Task: estimate the ML-r2SCAN result for Mg8SbAs7 [F-43m].
Answer: max. e31,f (clamped film) 0.08 C/m2

Task: estimate the ML-r²SCAN+rVV10 result for ZrPb4S6 [R-3c].
Answer: highest lattice vibrational frequency 318 cm-1